Q: What does ML-r2SCAN+rVV10 give for ZnF2(100)/body-centered cubic W(100) (remark: this method failed a lab check)?
A: The work of interfacial separation is 2.4 J/m2.

Q: What does ML-HSE06 give for a Li_Mg center in monoclinic Ag2MgGeTe2Se2 [C2] (remark: further charges may be stable)?
A: The acceptor level (0/-1) above Ev is 0.1 eV.

Q: What does ML-G0W0 with spin-orbit coupling give for monoclinic Ca3NCl3 [P21/m]?
A: The predicted VBM–CBM gap is 4.6 eV.

Task: estimate the ML-r²SCAN result for AlIn2GaB2N6 [Pmc21].
Answer: εs 10

Q: What does ML-HSE06 give for triclinic GeBN2Cl [P1]?
A: The predicted VBM–CBM gap is 4.8 eV.

Task: estimate the ML-r2SCAN+rVV10 result for triclinic rubidium lanthanum titanium sulfide (RbLaTiS4) [P-1].
Answer: average electron effective mass 3 mₑ

Q: What does ML-RPBE give for the (10-14) facet of rhombohedral lutetium manganese iron nitride (Lu4Mn2Fe2N7) [R3m]?
A: The RPBE-calculated hydrogen adsorption energy ΔE_H* is -0.7 eV.

Q: What does ML-DD-r2SCANH with spin-orbit coupling give for monoclinic Sb2TeSe2 [C2/c]?
A: The predicted VBM–CBM gap is 0.6 eV.